Machine-learning estimates, not calculations

P63/mmc Os(0001) on P63/mmc C(0001)
functional: estimated r2SCAN+rVV10
work of separation: 0.7 J/m²

Mn2Au (110) grown on MgF2 (101)
functional: estimated r2SCAN+rVV10
remark: this method failed a lab check: work of separation
work of separation: 0.5 J/m²

KYS2 (10-14) grown on Cu3TaSe4 (110)
functional: estimated r2SCAN+rVV10
work of separation: 0.7 J/m²

Fm-3m AcH2(110) on Cmcm TiSi2(010)
functional: estimated r2SCAN+rVV10
work of separation: 1.7 J/m²

Ag (111) grown on LiCl (100)
functional: estimated r2SCAN+rVV10
remark: this method failed a lab check: work of separation
work of separation: 0.4 J/m²

NiAl (110) grown on Rb2PtS2 (001)
functional: estimated r2SCAN+rVV10
remark: this method failed a lab check: work of separation
work of separation: 0.5 J/m²

V (110) deposited on TaC (001) (rock salt structure)
functional: estimated r2SCAN+rVV10
remark: this method has passed no lab check, and failed one on pairs that react
work of separation: 4.3 J/m²

Hf3AlN (021) grown on AlB2 (10-12)
functional: estimated r2SCAN+rVV10
work of separation: 4.3 J/m²

CoGe2 (110) grown on Ca2Pt3O8 (0001)
functional: estimated r2SCAN+rVV10
remark: this method failed a lab check: work of separation
work of separation: 1.4 J/m²

Mo(110) on ZnTiO3(10−14) (ilmenite structure)
functional: estimated r2SCAN+rVV10
remark: this method failed a lab check: a work of adhesion's change between two substrates
work of separation: 2.1 J/m²

LaSn3 (100) grown on VB2 (10-12)
functional: estimated r2SCAN+rVV10
work of separation: 2.6 J/m²

BaAg2 (112) grown on hexagonal C (0001)
functional: estimated r2SCAN+rVV10
work of separation: 0.6 J/m²

TiSe (10-10) grown on As (0001)
functional: estimated r2SCAN+rVV10
work of separation: 0.3 J/m²

Y (0001) deposited on MoN (0001) (δ-MoN structure)
functional: estimated r2SCAN+rVV10
remark: this method has passed no lab check, and failed one on pairs that react
work of separation: 4.5 J/m²

NbAs (101) grown on CaSO4 (100)
functional: estimated r2SCAN+rVV10
remark: this method failed a lab check: work of separation
work of separation: 0.8 J/m²

CoSi2 (110) grown on MgH2 (100)
functional: estimated r2SCAN+rVV10
remark: this method failed a lab check: work of separation
work of separation: 1.7 J/m²

Na3OCl (110) grown on MgF2 (100)
functional: estimated r2SCAN+rVV10
work of separation: 0.3 J/m²